| Compound | Symmetry | System | Method | Result |
|---|---|---|---|---|
| AmCoO3 | Pnma | (121) surface | ML-r2SCAN+U | estimated gap at face 0.2 eV |
| AgZnPO<sub>4</sub> | I-4 | - | ML-DFT-r2SCAN | distance to the next valence band 0.54 eV |
| K<sub>2</sub>Ca<sub>4</sub>ZnSn<sub>2</sub>Bi | Cmcm | neutral bismuth vacancy | ML-r2SCAN+rVV10 | change of the net moment by a vacancy 0.27 μB |
| Be<sub>3</sub>N | Pm-3m | - | ML-DFT-r2SCAN | vibrational free energy (298 K) 90 meV/atom |
| Ca3In18Ga8Pd6 | P-43m | - | ML-DFT-r2SCAN | lowest plasmon 12 eV |
| ZnMo<sub>2</sub>O<sub>7</sub> | Pa-3 | - | ML-GW (G0W0@r2SCAN) | estimated band gap with spin-orbit coupling 6.3 eV |
| NaH2SeI | Pmma | - | ML-r2SCAN+rVV10 | longitudinal sound speed 2.6 km/s |
| YSbTe | I4/mmm | - | ML-r2SCAN+rVV10 | reflectance (650 nm) 37 % |